A fitted model's guesses for known or invented materials (not simulated directly):

compound & method & remark & ρ [g/cm3] \\
\hline
amorphous Mo54Al31Ge15 oxide & ML-r²SCAN+rVV10 & a learned potential made the glass & 4.2 \\
amorphous 78ZnO–12.1WO$_{3}$–5.5Ga$_{2}$O$_{3}$–4.4Al$_{2}$O$_{3}$ (mol%) & ML-r²SCAN+rVV10 & a learned potential made the glass & 5.7 \\
amorphous 59HfO$_{2}$-41TiO$_{2}$ (mol%) & ML-r²SCAN+rVV10 & a learned potential made the glass & 7.3 \\
amorphous 79La$_{2}$O$_{3}$-21K$_{2}$O (mol%) & ML-r²SCAN+rVV10 & a learned potential made the glass & 5.6 \\
amorphous 87.6PbO-12.4Sc$_{2}$O$_{3}$ (mol%) & ML-r²SCAN+rVV10 & a learned potential made the glass & 7.4 \\
amorphous 78.1ZrO$_{2}$–17.7SiO$_{2}$–4.2Ga$_{2}$O$_{3}$ (mol%) & ML-r²SCAN+rVV10 & a learned potential made the glass & 4.9 \\
amorphous La41B27Si19Mo13 oxide & ML-r²SCAN+rVV10 & a learned potential made the glass & 4.8 \\
a-Ge$_{28}$Te$_{29}$Se$_{43}$ & ML-r²SCAN+rVV10 & a learned potential made the glass & 4.7 \\
amorphous 65.4TiO$_{2}$–23.5Ga$_{2}$O$_{3}$–11.1GeO$_{2}$ (mol%) & ML-r²SCAN+rVV10 & a learned potential made the glass & 4.4 \\
amorphous B74N26 oxide & ML-r²SCAN+rVV10 & a learned potential made the glass & 2.4 \\
a-Si$_{48}$Sb$_{10}$Ge$_{25}$Te$_{17}$ & ML-r²SCAN+rVV10 & a learned potential made the glass & 4.4 \\
a-Si$_{14}$S$_{86}$ & ML-r²SCAN+rVV10 & a learned potential made the glass & 2.0 \\
amorphous 42.7Ga$_{2}$O$_{3}$-39.1In$_{2}$O$_{3}$-18.2ZnO (mol%) & ML-r²SCAN+rVV10 & a learned potential made the glass & 6.0 \\
amorphous 32.1In$_{2}$O$_{3}$–47.1SnO$_{2}$–10.7Y$_{2}$O$_{3}$–10HfO$_{2}$ (mol%) & ML-r²SCAN+rVV10 & a learned potential made the glass & 6.7 \\
amorphous 38Ta$_{2}$O$_{5}$–42.3HfO$_{2}$–16.9ZrO$_{2}$–2.8Nb$_{2}$O$_{5}$ (mol%) & ML-r²SCAN+rVV10 & a learned potential made the glass & 7.8 \\
Mo$_{71}$Y$_{29}$ amorphous alloy & ML-r2SCAN meta-GGA & a learned potential made the glass & 7.7 \\